ML estimates for known or invented materials (not calculations).

Si3CSe6 in No. 186, T = 300 K | ML-r2SCAN+rVV10 | heat capacity weighted anharmonic linewidth percent of frequency 1.21
Al28NiSb21Pd3 in Pmc21 | ML-r2SCAN | states at Fermi level 0.132 per eV per atom
H18Se5S5N2O3 in C2/c | ML-r2SCAN+rVV10 shifted to the HSE06 gap | onset of direct absorption at 1 per μm 2.84 eV
TiIn15NiAg10 in No. 10 | ML-r2SCAN | net magnetic moment 0.001 μB per atom
Nb3N5 in No. 63, gold in an interstitial position | ML-r2SCAN, against HSE06's band edges | defect's deepest level, from the nearer band edge 0.454 eV
Pu2Ta3Ti3Bi3O21 in No. 8 | ML-r2SCAN shifted to the HSE06 gap with spin–orbit coupling | onset of direct absorption at 10 per μm 4.19 eV
ZrTi6CuNi7 in No. 123 | ML-r2SCAN | lowest plasma frequency 2.26 eV
Cu10Hg3Cd2Ge5S20 in No. 5 | ML-r2SCAN | net magnetic moment 0.000 μB per atom